Estimates from a network trained on simulations for possibly hypothetical materials

SrMnBiF (#129); ML-r2SCAN; modulus of elasticity in shear: 26 GPa
MgTiPd (#129), (001)-oriented surface; ML-r2SCAN; surface energy: 0.9 J/m^2
La0.55Ta0.32Hf0.13O1.885 glass; ML-r2SCAN+rVV10 (remark: a learned potential made the glass); Young modulus: 91 GPa
AgPd2F6 (#6); ML-r2SCAN; hole effective mass mp*: 3 m0
PbTiO3/BaTiO3 grown on PbSn0.5Hf0.5O3(001); an ML model of a dielectric-dependent hybrid + SOC (remark: this method failed a lab check); conduction band step from the first layer to the second layer: -0.1 eV
SrSnxTi1−xO3 (x = 0.25)/PbTixGe1−xO3 (x = 0.25) grown on LaInO3(001); an ML model of a dielectric-dependent hybrid + SOC (remark: this method failed a lab check); conduction band step from the first layer to the second layer: -0.4 eV
bilayer AgAlP2S6; ML-r2SCAN+rVV10 (remark: this method failed a lab check); work of separation W_sep: 0.25 J/m^2
GaFe2V3O12 (#2), (011)-oriented surface; ML-r2SCAN; valence band maximum below the vacuum level: 7.5 eV
AlAg3Cl3F15 (#225); ML-r2SCAN; electron effective mass: 1.7 m0
Hg0.375Cd0.125Mg0.5S/GaAs grown on Ge(110); ML-HSE06 + SOC (remark: this method failed a lab check); conduction band step from the first layer to the second layer: 0.5 eV
film of ScB2 (10-11) on rhombohedral LaAlO3 (10-14); ML-r2SCAN+rVV10 (remark: this method failed a lab check); W_sep: 1.9 J/m^2
N3H6CdO6 (C2/c); ML-r2SCAN+rVV10; electron effective mass: 9 m0
Ir (100)–MoSi2N4 monolayer interface; ML-r2SCAN+rVV10 with HSE06 band edges (remark: this method failed a lab check); Schottky barrier height for electrons: 1.3 eV
PbHfO3/SrHfO3 grown on BiSc0.75Lu0.25O3(001); an ML model of a dielectric-dependent hybrid + SOC (remark: this method failed a lab check); conduction band step from the first layer to the second layer: 1.8 eV
Eu(OH)Cl (P63mc), H migration by the interstitial mechanism, charge: 2, path: the easiest; ML-HSE06 on a learned potential's paths; migration energy: 0.6 eV
amorphous SiO2/HfO2 with an oxide layer of 50% Dy and 50% Lu, at 3.6×10¹⁴ cations/cm²; ML-r2SCAN (remark: a learned potential made the glass; this method failed a lab check; the HfO2 is largely crystalline); shift in threshold voltage: -0.31 V
In2Ti2O7 (C2/m), Co on Ti's site; ML-r2SCAN with HSE06 band edges (remark: further charges may be stable); charge-state transition level (−1/0) referenced to the VBM: 2.2 eV
Sr(111) on WSi2(110) (molybdenum disilicide structure); ML-r2SCAN+rVV10 (remark: this method failed a lab check); W_sep: 1.9 J/m^2
Fe3CoSb (#8), (100)-oriented surface; ML-RPBE; DFT (RPBE) adsorption energy for H*: -0.3 eV
TaW2As (#129); ML-r2SCAN; estimated bandgap energy: 0.0 eV
La0.45Zn0.45Ga0.1O1.275 glass; ML-r2SCAN+rVV10 (remark: a learned potential made the glass); formation energy relative to the pure elements: -2.7 eV atom⁻¹
Fm-3m Cu(100) on P-3m1 Ge2As2Te5(0001); ML-r2SCAN+rVV10 with HSE06 band edges (remark: this method failed a lab check); Schottky barrier height for electrons: 0.0 eV
BaPdCd2 (#63), (023)-oriented surface; ML-r2SCAN; work function Φ: 3.0 eV
Mg2Zr3HfPt2Al (#1); ML-r2SCAN; estimated bandgap energy: 0.0 eV